Estimated by a model fitted to DFT

compound & theory & remark & W_sep [J/m²] \\
\hline
NdCd(110) (Pm3̄m) with a NbN(101̄0) (P6̄m2) overlayer & ML-r2SCAN+rVV10 & - & 2.3 \\
PdF₄(100) (Fdd2) with a GaS(0001) (P6₃/mmc) overlayer & ML-r2SCAN+rVV10 & - & 0.5 \\
RbHoS₂(101̄4) (R3̄m) with a CuAu(001) (P4/mmm) overlayer & ML-r2SCAN+rVV10 & this method failed a lab check: work of separation & 1.3 \\
Ba₅Sb₄(201) (Cmce) with an YRh₂(111) (Fd3̄m) overlayer & ML-r2SCAN+rVV10 & this method failed a lab check: work of separation & 1.7 \\
NaYS₂(101̄1) (R3̄m) with an Au(111) (Fm3̄m) overlayer & ML-r2SCAN+rVV10 & this method failed a lab check: work of separation & 0.8 \\
Ti₂AlN(101̄0) (P6₃/mmc) with a PtCoO₂(011̄2) (R3̄m) overlayer & ML-r2SCAN+rVV10 & - & 2.3 \\
Pd₂Ge(101̄0) (P6̄2m) with a SrSn(010) (Cmcm) overlayer & ML-r2SCAN+rVV10 & - & 1.6 \\
R-3 Te4O9(0001) on Fddd RuGa2(001) & ML-r2SCAN+rVV10 & - & 1.3 \\
Ga₂O₃(100) (C2/m) with a VIr₃(100) (Pm3̄m) overlayer & ML-r2SCAN+rVV10 & this method failed a lab check: work of separation & 1.6 \\
RbHoSe₂(0001) (R3̄m) with a SrMg₂N₂(0001) (P3̄m1) overlayer & ML-r2SCAN+rVV10 & - & 0.2 \\
Rb₂PtCl₆(111) (Fm3̄m) with a PtTe(0001) (R3̄m) overlayer & ML-r2SCAN+rVV10 & this method failed a lab check: work of separation & 0.3 \\
ZrSiO₄(100) (I4₁/amd) with a Ga(111) (Cmce) overlayer & ML-r2SCAN+rVV10 & this method failed a lab check: work of separation & 0.8 \\
HfO₂(110) (Fm3̄m) with a Zn(101̄0) (P6₃/mmc) overlayer & ML-r2SCAN+rVV10 & this method failed a lab check: work of separation & 0.9 \\
P63/mmc LiO(0001) on Cmcm KCuO2(110) & ML-r2SCAN+rVV10 & - & 1.4 \\
TiPtGe(100) (F4̄3m) with a MgMoN₂(101̄2) (P6₃/mmc) overlayer & ML-r2SCAN+rVV10 & - & 2.6 \\
LaMg(100) (Pm3̄m) with a SrPd₅(0001) (P6/mmm) overlayer & ML-r2SCAN+rVV10 & - & 4 \\
Pb(001) coating on SrF₂(111) & ML-r2SCAN+rVV10 & this method failed a lab check: a work of adhesion's change between two substrates & 0.3 \\
I222 Ag2BaSnS4(001) on Ibam Ba2ZnAs2(010) & ML-r2SCAN+rVV10 & - & 0.8 \\
PtIn₂(111) (Fm3̄m) with a NiGe(101) (Pnma) overlayer & ML-r2SCAN+rVV10 & - & 1.9 \\
Fm-3m ThSe(100) on P-3m1 Co2AlSi2(01-11) & ML-r2SCAN+rVV10 & - & 2.1 \\
Bi₂Ti₄O₁₁(100) (C2/c) with a TmOI(001) (P4/nmm) overlayer & ML-r2SCAN+rVV10 & - & 0.1 \\
ScPt₃(100) (Pm3̄m) with a PdHg(111) (P4/mmm) overlayer & ML-r2SCAN+rVV10 & - & 3.1 \\
P-4m2 InGaSb2(112) [zincblende (110)] on P-4m2 CdZnTe2(112) [zincblende (110)] & ML-r2SCAN+rVV10 & - & 1 \\
HoMg(100) (Pm3̄m) with an YbHg(100) (Pm3̄m) overlayer & ML-r2SCAN+rVV10 & - & 2.6 \\